Machine-learning estimates, not calculations

Task: estimate the ML-predicted r²SCAN+rVV10 result for Al(111) on IrSi(011) (MnP structure) (remark: this method has passed no lab check, and failed one on pairs that react).
Answer: work of interfacial separation per unit area 2.6 J/m2

Q: What does ML-predicted r²SCAN+rVV10 give for Pm-3m VTc(100) on P4/nmm HfSiS(001)?
A: The interface separation energy is 2.23 J/m2.

Task: estimate the ML-predicted r²SCAN+rVV10 result for Pnma Pt3Ge2(100) on Pm-3m HoTl(110).
Answer: interface separation energy 3.32 J/m2

Task: estimate the ML-predicted r²SCAN+rVV10 result for hexagonal Be (0001) deposited on cubic Li2S (110) (remark: this method failed a lab check: work of separation).
Answer: interface separation energy 0.7 J/m2

Task: estimate the ML-predicted r²SCAN+rVV10 result for P4mm PbTiO3(100) on Fm-3m CeO2(110).
Answer: interface separation energy 1.84 J/m2

Q: What does ML-predicted r²SCAN+rVV10 give for P63/mcm Zr5Al3C(10-10) on Amm2 KNbO3(010) (remark: this method failed a lab check: work of separation)?
A: The interface separation energy is 1.77 J/m2.

Q: What does ML-predicted r²SCAN+rVV10 give for face-centered cubic Pb (111) deposited on cubic PdCu3 (111)?
A: The interface separation energy is 2.1 J/m2.

Task: estimate the ML-predicted r²SCAN+rVV10 result for body-centered tetragonal Pa (101) deposited on monoclinic AlNbO4 (110) (remark: this method failed a lab check: work of separation).
Answer: interface separation energy 2.68 J/m2